Machine-learning estimates, not calculations

formula	space group	system	method	remark	result
polar orthorhombic HfO2	Pca21	fluorine–indium defect pair (F_i–In_Hf)	surrogate HSE06	shallow levels aren't counted	E(-1/-2) - E_VBM 1.48 eV
α-Al2O3	R-3c	C on Al's site next to P on O's site	estimated HSE06	shallow levels aren't counted	E(-2/-3) - E_VBM 6.93 eV
hexagonal BN	-	zirconium–iron defect pair (Zr_B–Fe_B)	surrogate HSE06	shallow levels aren't counted	E(0/-1) - E_VBM 4.35 eV
4H-SiC	-	vacancy–silicon defect pair (Vac_Si–Si_C)	surrogate HSE06	shallow levels aren't counted	E(+3/+2) - E_VBM 0.02 eV